## C₈H₇KO₂S (P2₁/c, monoclinic)
ML-r2SCAN meta-GGA results
ε∞: 2.91

## Cd₂Be₂Ge₅Sb₈As₂ (I4̄, tetragonal)
ML-r2SCAN meta-GGA results
electronic contribution to the dielectric constant from r2SCAN: 17.3